Machine-learning estimates, not calculations

Calculations on the ScSi (010)/MgF<sub>2</sub> (110) interface with ML-estimated r2SCAN+rVV10 (remark: this method failed a lab check: work of separation) yield a work of separation of 0.6 J/m².
With ML-estimated r2SCAN+rVV10, we obtain for P63/mmc Lu(10-10) on R-3m SrCeN2(10-14) (remark: this method failed a lab check: work of separation) a work of separation of 1.9 J/m².
With ML-estimated r2SCAN+rVV10, we obtain for the CuGaSe<sub>2</sub> (110)/ZnSiAs<sub>2</sub> (110) interface a work of separation of 1.4 J/m².
With ML-estimated r2SCAN+rVV10, we obtain for Fm-3m Na2Se(111) on Fddd RuAl2(101) a work of separation of 0.5 J/m².
Calculations on the Bi (01-15)/SrAgP (0001) interface with ML-estimated r2SCAN+rVV10 (remark: this method failed a lab check: work of separation) yield a work of separation of 1.1 J/m².
Calculations on the Ba<sub>2</sub>ZrO<sub>4</sub> (110)/BaZnO<sub>2</sub> (10-10) interface with ML-estimated r2SCAN+rVV10 yield a work of separation of 1.3 J/m².
With ML-estimated r2SCAN+rVV10, we obtain for the Ru<sub>2</sub>B<sub>3</sub> (10-12)/Ge (100) interface (remark: this method failed a lab check: work of separation) a work of separation of 2.6 J/m².
With ML-estimated r2SCAN+rVV10, we obtain for the Pm (0001)/SnTe (100) interface (remark: this method failed a lab check: work of separation) a work of separation of 2.1 J/m².